# Neural-network predictions for materials that may not exist (not calculations)

[ML-HSE06 + spin-orbit coupling] Sn–Si₁₋ₓGeₓ (x = 0.0625) heterointerface on a (001) Si₀.₀₃Ge₀.₉₇ substrate: predicted energy gap of Sn = 0.396 eV
[ML-HSE06 + spin-orbit coupling] AlAs–Si₁₋ₓGeₓ (x = 0.75) heterointerface on a (001) Si₀.₅Ge₀.₅ substrate: predicted energy gap of AlAs = 1.78 eV
[ML-HSE06 + spin-orbit coupling] AlₓGa₁₋ₓAs (x = 0.125)–InₓAl₁₋ₓAs (x = 0.4375) heterointerface on a (001) GaAs substrate: predicted energy gap of Al₀.₁₂₅Ga₀.₈₇₅As = 1.44 eV
[ML-HSE06 + spin-orbit coupling] InₓGa₁₋ₓN (x = 0.0625)–AlₓGa₁₋ₓN (x = 0.9375) heterointerface on a (10−10) Al₀.₆₈₇₅Ga₀.₃₁₂₅N substrate: predicted energy gap of In₀.₀₆₂₅Ga₀.₉₃₇₅N = 3.05 eV
[ML-HSE06 + spin-orbit coupling] AlAs0.25Sb0.75/AlAs0.75Sb0.25 on GaSb(001): predicted energy gap of AlAs₀.₂₅Sb₀.₇₅ = 1.39 eV
[ML-HSE06 + spin-orbit coupling] MgS₁₋ₓSeₓ (x = 0.75)–In₀.₀₆₂₅Ga₀.₉₃₇₅As₀.₆₈₇₅Sb₀.₃₁₂₅ heterointerface on a (110) GaSb substrate: predicted energy gap of MgS₀.₂₅Se₀.₇₅ = 2.96 eV
[ML-HSE06 + spin-orbit coupling] InₓGa₁₋ₓAs (x = 0.5)–AlP heterointerface on a (001) GaAs₀.₁₈₇₅Sb₀.₈₁₂₅ substrate: predicted energy gap of In₀.₅Ga₀.₅As = 0.393 eV
[ML-HSE06 + spin-orbit coupling] Ge–Al₀.₆₂₅Ga₀.₃₇₅Sb₀.₆₈₇₅P₀.₃₁₂₅ heterointerface on a (110) Ge substrate: predicted energy gap of Ge = 0.70 eV
[ML-HSE06 + spin-orbit coupling] Si0.8125Ge0.1875/Si on Ge(001): predicted energy gap of Si₀.₈₁₂₅Ge₀.₁₈₇₅ = 0.508 eV
[ML-HSE06 + spin-orbit coupling] Hg0.0625Zn0.9375Te/Zn0.5625Mg0.4375Se0.8125Te0.1875 on Zn0.125Cd0.875Se(001): predicted energy gap of Hg₀.₀₆₂₅Zn₀.₉₃₇₅Te = 1.79 eV
[ML-HSE06 + spin-orbit coupling] In₀.₃₁₂₅Ga₀.₆₈₇₅As₀.₁₈₇₅P₀.₈₁₂₅–InₓGa₁₋ₓP (x = 0.375) heterointerface on a (001) GaAs substrate: predicted energy gap of In₀.₃₁₂₅Ga₀.₆₈₇₅As₀.₁₈₇₅P₀.₈₁₂₅ = 1.80 eV
[ML-HSE06 + spin-orbit coupling] InₓGa₁₋ₓAs (x = 0.5625)–InₓAl₁₋ₓAs (x = 0.0625) heterointerface on a (110) AlAs₀.₀₆₂₅Sb₀.₉₃₇₅ substrate: predicted energy gap of In₀.₅₆₂₅Ga₀.₄₃₇₅As = 0.197 eV